Estimates from a network trained on simulations for real and hypothetical materials (not first-principles results).

crystal	theory	remark	work of separation [J/m²]
cubic LaB6(111)/cubic Nb3Al2C(100)	ML-r²SCAN+rVV10	this method failed a lab check	2.6
cubic HfO2(110)/tetragonal Ga2Te5(101)	ML-r²SCAN+rVV10	this method failed a lab check	0.9
cubic TbTe(100)/tetragonal Ba2HfS4(001)	ML-r²SCAN+rVV10	this method failed a lab check	0.7
F-43m InP(110) on P63/mmc MoTe2(0001)	ML-r²SCAN+rVV10	this method failed a lab check	0.3
hexagonal CdBr2(0001) [4H polytype]/hexagonal ZnO(10-10)	ML-r²SCAN+rVV10	this method failed a lab check	0.4
tetragonal MgF2(101)/PbAs2O6(10-11) [P-31m], lattice match 2	ML-r²SCAN+rVV10	this method failed a lab check	0.8
tetragonal InGaSb2(100) [zincblende (110)]/cubic Si(100), lattice match 2	ML-r²SCAN+rVV10	this method failed a lab check	1.5
Im-3m Ta(100) on P-4m2 AlInP2(112) [zincblende (110)]	ML-r²SCAN+rVV10	this method failed a lab check	3.1